ML estimates for real and hypothetical materials.

Calculations on tetragonal Rh6ZnGa (space group P4/mmm, No. 123) with ML-r²SCAN yield a longitudinal wave speed cL of 5.53 km/s.
With ML-r²SCAN with HSE06 band edges, we obtain for a Si substitutional on vanadium (Si_V) in monoclinic V2O5 (space group Cc, No. 9) (remark: further charges may be stable) an Ec − ε(0/-) of 2.21 eV.
With ML-r²SCAN, we obtain for orthorhombic Sr23Ca9Zn3Ni2 (space group Pmmm, No. 47) a bulk/shear modulus ratio of 1.93.
With ML-r²SCAN, we obtain for cubic PdPtZnIn (space group F-43m, No. 216) an elastic constant C44 of 65.7 GPa.